{"formula": "Ge2SeS2", "sg": "Cc, No. 9", "xc": "ML-r2SCAN", "bulk modulus [GPa]": 9.1}
{"formula": "LaGaRuAs2", "sg": "I-4m2, No. 119", "xc": "ML-r2SCAN", "bulk modulus [GPa]": 94}
{"formula": "La3ZnIn", "sg": "Pbcm, No. 57", "xc": "ML-r2SCAN", "bulk modulus [GPa]": 40.4}
{"formula": "Sc3NbS4", "sg": "P6_3/mmc, No. 194", "xc": "ML-PBEsol", "bulk modulus [GPa]": 127}